# Neural-network predictions for possibly hypothetical materials

Task: estimate the ML-r²SCAN result for orthorhombic In3 Sr1 Zn2 (#65).
Answer: ΔE_f -0.26 eV per atom

Task: estimate the ML-r²SCAN+rVV10 result for monoclinic Ag4 P3 S1 (#6).
Answer: shear modulus 21.1 GPa

Q: What does ML-r²SCAN give for the (114) surface of Sr2MgAu3Zn4 (P-4m2)?
A: The surface energy is 0.80 J/m2.

Task: estimate the ML-r²SCAN result for tetragonal Si2 Sr1 Y1 (#123).
Answer: predicted band-gap energy 0.00 eV

Task: estimate the ML-r²SCAN result for a (102) slab of monoclinic Al1 Ga1 O5 Ti1 (#14).
Answer: VBM depth below vacuum 7.21 eV

Q: What does ML-r²SCAN with hybrid band edges give for amorphous La0.7Ba0.3O1.16N0.13 on monolayer WS2 (remark: a learned potential made the glass; this method failed a lab check)?
A: The CBO (La0.7Ba0.3O1.16N0.13 − WS2) is 2.47 eV.

Q: What does ML-HSE06 with spin-orbit coupling where it matters, averaged at 300 K, over all directions give for tetragonal Ag2 S4 Ti1 Tl2 (#121)?
A: The average hole effective mass (HSE06) is 0.92 m0.

Task: estimate the ML-r²SCAN+rVV10 with HSE06 band edges result for a film of Ti2Se(100) on CdP2(100) (remark: this method failed a lab check).
Answer: n-type Schottky barrier 0.89 eV